Values estimated by a neural network for real and hypothetical materials (not calculations).

Formula & Functional & Remark & per-atom formation energy [eV atom⁻¹] \\
\hline
amorphous Ta$_{38}$Te$_{38}$Se$_{24}$ & ML-r2SCAN+rVV10 & a learned potential made the glass & -0.43 \\
amorphous Mg$_{0.73}$Sr$_{0.17}$B$_{0.1}$O$_{0.803}$N$_{0.165}$ & ML-r2SCAN+rVV10 & a learned potential made the glass & -2.50 \\